Formula  Space group  System  Theory  Remark  Result
hexagonal Mg(0001) with an orthorhombic IrSi(010) overlayer  -  -  ML-r2SCAN+rVV10  -  contact potential difference 1.2 eV
Sc$_{4}$GeSSe$_{2}$  #10  -  ML-r²SCAN  -  interband contribution to ε$_{2}$ at 0.75 eV 6
Ta7Au2F  P4/mmm  -  ML-r²SCAN  -  estimated band gap including spin-orbit coupling 0.0 eV
face-centered cubic Pt(111) contact on rhombohedral Sr$_{3}$P$_{2}$O$_{8}$(0001)  -  -  ML-r2SCAN+rVV10 with HSE06 band edges  this method failed a lab check  p-SBH 1.9 eV
C12F26Cl6O8  P-1  -  ML-r2SCAN+rVV10 shifted to the HSE06 gap  -  Δn (long-wavelength limit) 0.11
BiCr$_{2}$NaRb$_{2}$O$_{3}$F$_{6}$  #1  -  ML-r²SCAN  -  maximum phonon wavenumber 741 cm-1
copper gallium chromium selenide (CuGaCr$_{4}$Se$_{8}$)  #216  absolute temperature 300 K  ML-r²SCAN  -  phonon thermal conductivity for a grain size of 100 nm 5 W m-1 K-1
Y4PdCu3  Pmm2  -  ML-r²SCAN  -  abs(P(E$_{F}$)) 5 %